Machine-learning estimates, not calculations

{"compound": "C", "space_group": "Fd-3m, no. 227", "system": "vacancy-assisted diffusion of substitutional Pt on C sites, diamond-cubic, -2 charge state", "method": "ML-r2SCAN", "migration barrier [eV]": 8.34}
{"compound": "monoclinic HfO2", "system": "Ba_Hf–Na_i complex", "method": "estimated HSE06", "remark": "shallow levels aren't counted", "(+/-) charge transition level above the VBM [eV]": 1.39}
{"compound": "hexagonal GaN", "system": "Cl_N–V_N complex", "method": "ML-predicted HSE06", "E_bind (isolated defects minus complex) for (Cl_N-V_N)[+] from Cl_N[0] + V_N[+] [eV]": 1.31}
{"compound": "3C-SiC", "space_group": "F-43m", "system": "Te on Si's site next to interstitial Li", "method": "ML-estimated HSE06", "E_bind (isolated defects minus complex) for (Te_Si-Li_i)[3+] from Te_Si[2+] + Li_i[+] [eV]": -0.92}